Machine-learning estimates, not calculations

[estimated r²SCAN+rVV10] D03 LaMg3(111) grown on hexagonal Hf(0001): W_sep = 2.51 J/m2
[estimated r²SCAN+rVV10] β-Co(111) grown on rutile-type RuO2(110): W_sep = 2.49 J/m2
[estimated r²SCAN+rVV10] P-421m AgYTe2(101) on R-3m Sb2Te3(0001): W_sep = 0.29 J/m2
[estimated r²SCAN+rVV10] hexagonal Ta2GaC(0001) grown on cubic ZrRu(110): W_sep = 5.06 J/m2
[estimated r²SCAN+rVV10] P3121 GeO2(10-10) on R-3c Ga2O3(0001): W_sep = 1.61 J/m2
[estimated r²SCAN+rVV10] CsCl-type YAg(111) grown on cubic LaPd3(111): W_sep = 2.27 J/m2
[estimated r²SCAN+rVV10] rhombohedral ZnCO3(10-14) grown on rhombohedral NaInS2(10-11): W_sep = 0.43 J/m2
[estimated r²SCAN+rVV10] P-3m1 Ce2N2Se(01-11) on P-3m1 La2O2S(01-11): W_sep = 1.63 J/m2
[estimated r²SCAN+rVV10] tetragonal MgH2(100) grown on tetragonal BaTiO3(100): W_sep = 1.04 J/m2
[estimated r²SCAN+rVV10] Fm-3m HfC(100) on Fm-3m Ir(100): W_sep = 4.1 J/m2
[estimated r²SCAN+rVV10] Fm-3m Cu(111) on R-3m CsICl2(11-20) (remark: this method failed a lab check: work of separation): W_sep = 1.37 J/m2
[estimated r²SCAN+rVV10] I-42d CuAlS2(101) on Cmcm TlI(010): W_sep = 0.32 J/m2
[estimated r²SCAN+rVV10] A15 Nb3Au(100) grown on monoclinic Hf2Te(001): W_sep = 2.16 J/m2
[estimated r²SCAN+rVV10] rhombohedral B6As(01-12) grown on α-CaF2(110): W_sep = 1.16 J/m2
[estimated r²SCAN+rVV10] Im-3m Ta(100) on P4/mmm MnIr(101): W_sep = 4.45 J/m2
[estimated r²SCAN+rVV10] interface between Ce(001) and Al-ended Nb2AlC(0001) (remark: this method has passed no lab check, and failed one on pairs that react): W_sep = 2.66 J/m2
[estimated r²SCAN+rVV10] MgCu2-type HfMo2(111) grown on marcasite-type NiSb2(101): W_sep = 3.26 J/m2
[estimated r²SCAN+rVV10] Pnma GeSe(100) on Fm-3m LuN(100): W_sep = 0.75 J/m2
[estimated r²SCAN+rVV10] hexagonal Zr5Al3C(10-10) grown on body-centered cubic Li(110): W_sep = 1.74 J/m2
[estimated r²SCAN+rVV10] tetragonal CuMnAs(100) grown on CaCu5-type YCo5(0001): W_sep = 3.36 J/m2
[estimated r²SCAN+rVV10] Pna21 MgGeN2(010) on P-43m Cu3NbS4(110): W_sep = 0.93 J/m2
[estimated r²SCAN+rVV10] hexagonal MgB2(10-11) grown on cubic ScPtSb(110) (remark: this method failed a lab check: work of separation): W_sep = 1.97 J/m2
[estimated r²SCAN+rVV10] tetragonal MnIr(110) grown on hexagonal Ta3AlC2(0001): W_sep = 5.26 J/m2
[estimated r²SCAN+rVV10] hexagonal Tb(10-11) grown on hexagonal La(0001): W_sep = 1.94 J/m2